Estimates, from a fitted model

Columns: ML-estimated elastic stiffness constant C11 [gigapascals]; ML-estimated rigidity [GPa]; ML-estimated formation enthalpy per atom [eV/atom]; ML-estimated melting point [kelvin]; ML-estimated bulk modulus B [GPa]
CrFe4SiB2 = 359 125 -0.33 1744 220
Na3Sr2 = 14.8 3.95 -0.02 555 10
La3Sb7 = 98 28.7 -0.91 1408 54
selenium hexafluoride [#229] = 8.0 3.95 -1.59 144 6.0
PBr3.5Cl1.5 = 13.8 4.54 -0.52 303 8
Dy3Mn29Si4B10 = 279 106 -0.37 1683 150
ZrTe2S8 = 45.4 13.4 -0.48 806 20
LaAs3Cu2 = 147 40.7 -0.65 1293 80